Estimates for ideal, clean interfaces

Within ML-estimated r²SCAN+rVV10, I4/mcm W5Si3(100) on Pm-3n Cr3Si(100) is found to have a work of separation of 3.54 J/m².
a film of trigonal HfTe$_{2}$(0001) on β-Ba$_{2}$TiO$_{4}$(10$\bar{1}$) was studied in ML-estimated r²SCAN+rVV10 (remark: this method failed a lab check: work of separation), where its work of separation equals 0.46 J/m².
Ru(0001) on TiAl-ended Ti3AlC(111) (antiperovskite structure) was studied in ML-estimated r²SCAN+rVV10 (remark: this method has passed no lab check, and failed one on pairs that react), where its work of separation equals 5.37 J/m².
a film of cubic Ge(100) on rhombohedral NaYS$_{2}$(0001) was studied in ML-estimated r²SCAN+rVV10, where its work of separation equals 0.41 J/m².
a film of tetragonal WSi$_{2}$(001) on hexagonal Hf$_{5}$Al$_{3}$N(10$\bar{1}$0) was studied in ML-estimated r²SCAN+rVV10, where its work of separation equals 3.56 J/m².
a film of hexagonal Sm(0001) on cubic LaRh$_{2}$(111) was studied in ML-estimated r²SCAN+rVV10, where its work of separation equals 2.55 J/m².
Within ML-estimated r²SCAN+rVV10, a film of cubic CuI(110) on monoclinic As$_{2}$Te$_{3}$(201) is found to have a work of separation of 0.23 J/m².
Within ML-estimated r²SCAN+rVV10, the interface between Tl(0001) and polar orthorhombic hafnia-type HfO$_{2}$(110) (remark: this method failed a lab check: a work of adhesion's change between two substrates) is found to have a work of separation of 0.77 J/m².
a film of cubic CsCl(100) on rhombohedral CuGaO$_{2}$(01$\bar{1}$2) was studied in ML-estimated r²SCAN+rVV10, where its work of separation equals 0.61 J/m².
a film of cubic LaH$_{2}$(110) on cubic LuPd(100) was studied in ML-estimated r²SCAN+rVV10, where its work of separation equals 1.79 J/m².
Within ML-estimated r²SCAN+rVV10, a film of tetragonal MnIr(110) on c-BN(110) (remark: this method failed a lab check: work of separation) is found to have a work of separation of 2.55 J/m².
Within ML-estimated r²SCAN+rVV10, a film of monoclinic TaSb$_{2}$(20$\bar{1}$) on trigonal SrMg$_{2}$N$_{2}$(10$\bar{1}$1) (remark: this method failed a lab check: work of separation) is found to have a work of separation of 1.03 J/m².
Within ML-estimated r²SCAN+rVV10, Pnma PdSi(101) on P4/mbm Nb3B2(110) is found to have a work of separation of 3.97 J/m².
Im-3m W(110) on Pm-3m ScAl3(110) was studied in ML-estimated r²SCAN+rVV10, where its work of separation equals 3.6 J/m².
a film of Td-WTe$_{2}$(001) on monoclinic As$_{2}$Te$_{3}$(001) was studied in ML-estimated r²SCAN+rVV10 (remark: this method failed a lab check: work of separation), where its work of separation equals 0.27 J/m².
I4/mcm Ir3Si(001) on P6/mmm BaAg5(11-21) was studied in ML-estimated r²SCAN+rVV10, where its work of separation equals 2.87 J/m².
a film of tetragonal Ta$_{2}$B(101) on tetragonal MoSi$_{2}$(110) was studied in ML-estimated r²SCAN+rVV10, where its work of separation equals 4.28 J/m².
Within ML-estimated r²SCAN+rVV10, the interface between Re(0001) and MoB$_{2}$(01$\bar{1}$2) (remark: this method has passed no lab check, and failed one on pairs that react) is found to have a work of separation of 4.27 J/m².
Within ML-estimated r²SCAN+rVV10, a film of orthorhombic PtGe(101) on cubic CdTe(110) (remark: this method failed a lab check: work of separation) is found to have a work of separation of 1.08 J/m².
Within ML-estimated r²SCAN+rVV10, a film of rock-salt HoS(100) on cubic TmMg(100) is found to have a work of separation of 1.94 J/m².
Within ML-estimated r²SCAN+rVV10, a film of cubic LuMg(100) on tetragonal MoO$_{2}$(001) is found to have a work of separation of 3.71 J/m².
Within ML-estimated r²SCAN+rVV10, a film of orthorhombic Mo$_{2}$C(010) on L12 ThRh$_{3}$(111) is found to have a work of separation of 4.34 J/m².
Pm-3m FeCo(110) on C2/m NbTe2(20-1) was studied in ML-estimated r²SCAN+rVV10, where its work of separation equals 1.53 J/m².
Within ML-estimated r²SCAN+rVV10, a film of L12 HfIr$_{3}$(111) on L10 NbIr(101) is found to have a work of separation of 5.89 J/m².